Machine-learning estimates, not calculations

ML-estimated r²SCAN+rVV10 run on orthorhombic PtGeSe(010) with a cubic SrS(100) overlayer finished: work of interfacial separation = 0.54 J m-2